Estimated by a model fitted to DFT

rhombohedral LaAlO3 (10-14) grown on RbSmO2 (10-14); surrogate r²SCAN+rVV10; interface separation energy 1 J/m2
SrPd2 (100) grown on Y2C3 (100); surrogate r²SCAN+rVV10; interface separation energy 2.7 J/m2
HfN (100) grown on Dy (10-10); surrogate r²SCAN+rVV10; interface separation energy 2.3 J/m2
NiSi (011) grown on Ba2OTe (001); surrogate r²SCAN+rVV10 (remark: this method failed a lab check: work of separation); interface separation energy 0.9 J/m2
Sm2O2Te (103) grown on GaAs (110); surrogate r²SCAN+rVV10; interface separation energy 0.6 J/m2
TiW (100) [bcc (100)] grown on RuO2 (101); surrogate r²SCAN+rVV10; interface separation energy 5.1 J/m2
SrTl (110) grown on Na2HgO2 (110); surrogate r²SCAN+rVV10 (remark: this method failed a lab check: work of separation); interface separation energy 1 J/m2
Mo (110) grown on ErMg (111); surrogate r²SCAN+rVV10; interface separation energy 3.1 J/m2
MnAs (10-10) grown on Gd2BiO2 (103); surrogate r²SCAN+rVV10; interface separation energy 1.2 J/m2
cubic CdSe (110) grown on Ca2Ta2O7 (110); surrogate r²SCAN+rVV10; interface separation energy 0.4 J/m2
TiSe2 (0001) grown on Na (100); surrogate r²SCAN+rVV10; interface separation energy 1.2 J/m2
C2/m Pt3Si(11-1) on R-3c LaAlO3(0001); surrogate r²SCAN+rVV10 (remark: this method failed a lab check: work of separation); interface separation energy 1.3 J/m2
ZrTe2 (0001) grown on LiF (100); surrogate r²SCAN+rVV10 (remark: this method failed a lab check: work of separation); interface separation energy 0.2 J/m2
I-4 Ni3P(110) on Cmcm Hf3AlN(021); surrogate r²SCAN+rVV10; interface separation energy 4 J/m2
PdSe2 (001) grown on WSe2 (0001); surrogate r²SCAN+rVV10; interface separation energy 0.3 J/m2
Ag (110) grown on NaInS2 (10-14); surrogate r²SCAN+rVV10 (remark: this method failed a lab check: work of separation); interface separation energy 0.9 J/m2